Estimated by a model fitted to DFT

cubic ZnGa2O4(100) covered by fcc Pd(100)
functional: ML-r2SCAN+rVV10
remark: this method failed a lab check: work of separation
interfacial work of separation: 1.56 J m-2

P-3m1 PtTe2(0001) on Pn-3m Cu2O(111)
functional: ML-r2SCAN+rVV10
remark: this method failed a lab check: work of separation
interfacial work of separation: 0.89 J m-2

Im-3m Fe(110) on P63/mcm Zr5Al3C(10-11)
functional: ML-r2SCAN+rVV10
interfacial work of separation: 3.48 J m-2

cubic SrTiO3(100) covered by chalcopyrite MgGeP2(100)
functional: ML-r2SCAN+rVV10
interfacial work of separation: 0.81 J m-2

Pb(001) on MgO(001) (rock salt structure)
functional: ML-r2SCAN+rVV10
remark: this method failed a lab check: a work of adhesion's change between two substrates
interfacial work of separation: 0.38 J m-2

perovskite GdGaO3(100) covered by cubic ZnS(110)
functional: ML-r2SCAN+rVV10
interfacial work of separation: 1.35 J m-2

hexagonal Ti2InN(0001) covered by B2 ErMg(111)
functional: ML-r2SCAN+rVV10
interfacial work of separation: 3.3 J m-2

α-ThSiO4(110) covered by rhombohedral LaAlO3(11-20)
functional: ML-r2SCAN+rVV10
interfacial work of separation: 2.11 J m-2